Estimated by a model fitted to DFT

With ML-HSE06, we obtain for N at an O site beside N at an O site in monoclinic HfO2 a defect-pair binding energy for N_O(+1) + N_O(+2) → N_O–N_O(+3) of 3.45 eV.
Calculations on P on Si's site next to a vacancy of Si in 4H-SiC in P63mc with ML-HSE06 (remark: shallow levels aren't counted) yield a E_C − ε(-1/-2) of 0.82 eV.
With surrogate HSE06, we obtain for the C_N-Ta_Ga complex in wurtzite GaN a charge-conserving binding energy for C_N(-1) + Ta_Ga(+1) → C_N–Ta_Ga(0) of 0.79 eV.
Calculations on Li on Zr's site next to Sn on Zr's site in monoclinic ZrO2 with ML-HSE06 yield a pair binding energy (Li_Zr(0) + Sn_Zr(0) → Li_Zr–Sn_Zr(0)) of 0.33 eV.